Estimates only: a machine-learned model predicted what each named method would give, and no value below is a calculation or measurement. Some random noise has been added.

If ML-HSE06 is used for germanium containing one B atom in an interstitial position and interstitial Zr as nearest neighbours, the resulting neutral-state binding energy is 1.70 eV.
Note on a vacancy decorated with two P and one C on adjacent substitutional sites in Ge (remark: all defects neutral): total binding energy with ML-HSE06 is about 3.0 eV.
Question: For interstitial H added to a vacancy whose nearest neighbours include one Zn in Ge, what is the trap binding energy (last interstitial only, all species neutral, positive if trapped) in ML-HSE06? Answer: 2.2 eV.
ML-HSE06 association energy (energy released on pairing, with all species neutral) for Ga on the Ge sublattice and Pd occupying one Si site on neighbouring sites in SiGe (F-43m): 0.4 eV.
